Within ML-r2SCAN+rVV10, CaBaGeS₄ (P2₁/m, #11) (remark: without LO-TO splitting) is found to have a highest-frequency Γ mode without LO–TO splitting of 429 cm⁻¹.
Within ML-DFT (r2SCAN), Ra₄ErSn₂SbPd (P3m1, #156) (remark: without LO-TO splitting) is found to have a highest-frequency Γ mode without LO–TO splitting of 157 cm⁻¹.